Rough figures, taken from calculations and perturbed at random

Task: estimate the approximate DFT-HSE06 result for a C–N defect pair (C_O–N_O) in monoclinic hafnium oxide (P21/c, #14) (remark: the host may rearrange around C_O–N_O(+5); the host may rearrange around C_O(+6); C_O(+6) may not be converged; a level of C_O–N_O may be missing).
Answer: binding energy (positive if they attract) (C_O(+6) + N_O(-1) → C_O–N_O(+5)) 3.19 eV

Q: What does approximate DFT-HSE06 give for a Mg–Mg defect pair (Mg_Al–Mg_Al) in theta-alumina?
A: The binding energy (positive if they attract) (between neutral defects) is -0.25 eV.